# Output of a DFT surrogate

Q: What does ML-r2SCAN+rVV10 give for GaMg₆LiSi₁₆O₄₀ (Cmcm)?
A: The volume is 11.8 Å3/atom.

Task: estimate the ML-r2SCAN+rVV10 result for HfGeCu (P4/nmm).
Answer: Debye temperature (Θ_D) 364 K

Q: What does ML-DFT-r2SCAN give for ordered Hf₀.₉₃₇₅Zr₀.₀₆₂₅O₂ (P1)?
A: The phonon free energy at 200 K is 58.3 meV per atom.

Task: estimate the ML-DFT-r2SCAN result for Sc2Mn4Fe3Pb3C3 (Pm).
Answer: ε_2 at 633 nm 19.9

Q: What does ML-r2SCAN+U+rVV10 shifted to the HSE06 gap give for VMn₃I₈ (R3̄m)?
A: The direct optical absorption onset E_onset at 1 μm⁻¹ is 3.69 eV.

Q: What does ML-r2SCAN+rVV10 give for BaLiAuSb2 (P-4m2)?
A: The elastic anisotropy (universal index) is 0.45.

Task: estimate the ML-r2SCAN+rVV10 result for Ta₃CrSe₈ (P6̄m2).
Answer: Poisson's ratio 0.256

Task: estimate the ML-DFT-r2SCAN result for Sc₄CaO₇ (Pmn2₁).
Answer: maximum effective transverse piezoelectric coefficient e_31,f 1.45 C/m2

Q: What does ML-DFT-r2SCAN give for Ni₃YSr₂Ge₄ (P4̄m2)?
A: The longitudinal sound velocity is 4.67 km s⁻¹.

Task: estimate the ML-DFT-HSE06 result for InKO₂ (I4̄2d).
Answer: ρ_calc 4.07 g/cm^3

Q: What does ML-DFT-r2SCAN give for VRbK₂Se₄ (P4̄3m)?
A: The r2SCAN band gap without spin-orbit coupling is 1.46 eV.

Task: estimate the ML-DFT-r2SCAN result for CrNi9Sb3 (P-1).
Answer: λ × ρ_0 22.7 ×10⁻¹⁶ Ω m²

Task: estimate the ML-r2SCAN+rVV10 result for a Pt(111)/TaC(100) stack.
Answer: Φ(Pt) − Φ(TaC) 2.20 eV

Q: What does ML-DFT-r2SCAN give for Ba2Rh4As3Sb (P-4m2)?
A: The absorption cross section per particle volume (C_abs/V) for a small sphere immersed in water, 700 to 1350 nm is 7.23 μm²/μm³.

Q: What does ML-DFT-r2SCAN give for RuNi₂La₈ (C2/m)?
A: The product of resistivity and electron mean free path along the most favourable axis is 22.9 ×10⁻¹⁶ Ω m².

Task: estimate the ML-DFT-r2SCAN result for CuLa₃P₃ (P4/mmm).
Answer: shear wave velocity 2.85 km s⁻¹

Q: What does ML-DFT-HSE06 give for the (100) face of CuTi₂O₁₀As₂ (P2₁/c) (from the bulk band edges)?
A: The electron affinity (EA) is 5.24 eV.

Task: estimate the ML-DFT-r2SCAN result for the (201) face of SrGe₂O₅ (Pbam) (from the bulk band edges).
Answer: electron affinity (EA) 3.52 eV

Q: What does ML-DFT-r2SCAN give for amorphous Fe₆₆Nb₈B₂₆ (remark: a learned potential made the glass)?
A: The mean nearest-neighbour bond distance is 2.472 Å.

Q: What does ML-DFT-r2SCAN give for Cr₃Ru₇ (C2/m)?
A: The absorption cross section per particle volume (C_abs/V) for a small sphere immersed in water, 400 to 700 nm is 6.93 μm²/μm³.

Task: estimate the ML-DFT-r2SCAN result for CrNiPt6 (P4/mmm).
Answer: interband part of Im ε(ω) at a photon energy of 0.5 eV 133

Q: What does ML-DFT-r2SCAN give for RhCo7 (P4/mmm)?
A: The reflectance at a wavelength of 633 nm is 65.1 %.

Task: estimate the ML-DFT-r2SCAN result for Zn8Ag6PtO19 (Cmm2).
Answer: E 108 GPa

Q: What does ML-DFT-r2SCAN give for AlZnSc₄ (F4̄3m)?
A: The interband part of Im ε(ω) at a photon energy of 1.5 eV is 27.0.

Task: estimate the ML-DFT-r2SCAN result for Y2Zn2FeCu (Cm).
Answer: elastic modulus c12 52 GPa

Q: What does ML-DFT-r2SCAN give for Zn₄CuCa₂Si₃ (P4̄m2)?
A: The lowest bulk plasmon energy is 14.2 eV.

Task: estimate the ML-DFT-r2SCAN result for Pd2Mo (P2).
Answer: elastic modulus c33 358 GPa

Task: estimate the ML-DD-r2SCANH with spin-orbit coupling result for Sc₅RbSe₈ (C2/m).
Answer: lowest direct band-to-band transition energy minus band gap in DD-r2SCANH 0.259 eV

Q: What does ML-DFT-r2SCAN give for Rh₉VTi₂ (P4/mmm)?
A: The product of resistivity and electron mean free path along the most favourable axis is 8.5 ×10⁻¹⁶ Ω m².

Task: estimate the ML-r2SCAN+rVV10 result for Cr₂AuTe₄ (Fd3̄m).
Answer: ρ_calc 7.36 g/cm^3

Task: estimate the ML-DFT-r2SCAN result for BMgVO5 (P21/c) (at 300 K).
Answer: phonon frequency at which cumulative κ_lat reaches 90% of the total 205 cm^-1

Q: What does ML-r2SCAN+U give for Np₃CuK₄O₁₂ (Im3̄m)?
A: The maximum local spin magnetic moment μ_spin within a sphere is 0.99 μ_B.